Learned estimates of DFT results for known or invented materials

TiSi₁₅C₁₆(11-20) in P3m1 was studied in ML-r2SCAN, where its surface energy equals 2.98 J m-2. Within ML-r²SCAN+rVV10 with HSE06 band edges, Hᵢ in BeCd₃Te₄ in I-42m (optimal growth conditions for forming the defect) (remark: further charges may be stable) is found to have an energy of defect formation with the Fermi level at the gap centre of 1.96 eV.